orthorhombic Ca3In4Pt4 (Immm) | ML-DFT (r2SCAN) | imaginary part of the interband dielectric function at 0.75 eV: 50.2
orthorhombic Se4Zn5Zr (Pmn21) | ML-DFT (r2SCAN) | imaginary part of the interband dielectric function at 0.75 eV: 7.3